| formula | symmetry | theory | remark | highest zone-center phonon frequency [cm-1] |
|---|---|---|---|---|
| CoSr2AsO6 | R-3 | ML-r²SCAN+U | without LO-TO splitting | 757 |
| Y12Bi3PaO28 | Cc | ML-r²SCAN+U | without LO-TO splitting | 677 |
| Nb8Fe3MnO24 | P2 | ML-r²SCAN+U | without LO-TO splitting | 849 |
| IGa(SO4)2 | C2/m | ML-r2SCAN | without LO-TO splitting | 1276 |
| SnLa2Ag2S6 | C2/m | ML-r2SCAN | without LO-TO splitting | 304 |
| tungsten monocarbide (WC) | P-6m2 | ML-r2SCAN | without LO-TO splitting | 607 |
| CsAs2I7 | Fmm2 | ML-r²SCAN+rVV10 | without LO-TO splitting | 209 |
| AuK2SbSe4 | P2_1/m | ML-r²SCAN+rVV10 | without LO-TO splitting | 268 |
| ScGa3Te4 | Cm | ML-HSEsol | without LO-TO splitting | 300 |
| AlLa2Ba3Si2 | C2/m | ML-r2SCAN | without LO-TO splitting | 279 |
| Bi2Mg7BaO14 | C2/c | ML-r2SCAN | without LO-TO splitting | 733 |
| GdO2H2Br | P2_1/m | ML-r2SCAN | without LO-TO splitting | 3775 |
| Gd2VO4(AsO4) | C2/c | ML-r2SCAN | without LO-TO splitting | 932 |
| CoLi2Na2TeO6 | C2 | ML-r²SCAN+U | without LO-TO splitting | 663 |
| Ba2HfN3 | P-1 | ML-r2SCAN | without LO-TO splitting | 810 |
| ThY2Se5 | Pnma | ML-r2SCAN | without LO-TO splitting | 221 |
| PbC4NH5Se2 | P-1 | ML-r²SCAN+rVV10 | without LO-TO splitting | 3504 |
| Cs2KAcSiAg6S8 | Pc | ML-r2SCAN | without LO-TO splitting | 483 |
| Bi2Sn2Ba | R-3m | ML-r2SCAN | without LO-TO splitting | 130 |
| AgFI2 | C2/c | ML-HSEsol | without LO-TO splitting | 301 |
| TiLi2Te3 | I4 | ML-r2SCAN | without LO-TO splitting | 302 |
| MoVSe2S2 | P-6m2 | ML-r²SCAN+U+rVV10 | without LO-TO splitting | 437 |
| KBa2PaS5 | Immm | ML-r²SCAN+rVV10 | without LO-TO splitting | 367 |
| InV2Mn2La2S10 | P1 | ML-r2SCAN | without LO-TO splitting | 375 |